Approximate values from a learned model for materials that may not exist (not calculations):

When Ca and Sn on each other's sites in PaCaSn (space group P-62m) (charge: 0) is calculated with ML-r2SCAN, the energy required to interchange two atoms on nearby lattice sites is 2.22 eV.
When MgSe (space group F-43m, no. 216) is calculated with ML-r2SCAN+rVV10, the lattice contribution to the thermal conductivity at 300 K (directional average, single isotope per element, r2SCAN + BTE) is 29.3 W/m·K.
We ran ML-r2SCAN on IrSb(100) (space group Fm-3m, no. 225) and found that its E_surf is 0.58 J m-2.
When AgIn3P2Te2 (space group P-4m2, no. 115) is calculated with ML-HSE06 with spin-orbit coupling where it matters, averaged at 300 K, over all directions, the direction-averaged hole mass from HSE06 is 0.45 m0.
When Mg15O16Zn (space group Im-3m, no. 229) is calculated with ML-r2SCAN and r2SCAN+rVV10, the optical dielectric constant is 3.06.
We ran ML-r2SCAN on Ru and Hf on each other's sites in Sr4Hf3RuO12 (space group I4mm) (charge: 0) and found that its energy required to interchange two atoms on nearby lattice sites is 0.05 eV.
We ran ML-HSE06 on amorphous S oxynitride with 5% N (remark: a learned potential made the glass) and found that its estimated band gap including tail states is 4.92 eV.
When amorphous Sr50Hf50 oxide is calculated with ML-r2SCAN+rVV10 (remark: a learned potential made the glass), the mass density is 6.74 g cm⁻³.
When a F-43m BP(100)/I-42d ZnGeP2(110) heterostructure is calculated with ML-r2SCAN+rVV10 with HSE06 band edges, the ΔEv (BP relative to ZnGeP2) is -0.02 eV.
When AlO4Ru (space group Cmmm, no. 65) is calculated with ML-r2SCAN, the bulk modulus B is 235 GPa.
When CaGaIO6 (space group P-31c, no. 163) is calculated with ML-r2SCAN, the mh* is 9.1 m0.
When Mn2RhSe4 (space group Cm) is calculated with ML-r2SCAN+rVV10, the heat of formation is -0.68 eV atom⁻¹.
When PdCu2 (space group Cmme) is calculated with ML-r2SCAN, the heat of formation is -0.09 eV atom⁻¹.
When zircon-type O8PbThV2(001) (space group I-4m2, no. 119) (from the bulk band edges) is calculated with ML-HSE06, the ionization potential is 7.61 eV.
We ran ML-r2SCAN on Ca3Nb2Al3 (space group P63/mmc) and found that its plasma frequency ωp is 2.36 eV.
We ran ML-r2SCAN+rVV10 on melt-quenched amorphous In–Te–Se (21 at.% In, 74 at.% Te and 5 at.% Se) (remark: a learned potential made the glass) and found that its per-atom formation energy is -0.13 eV atom⁻¹.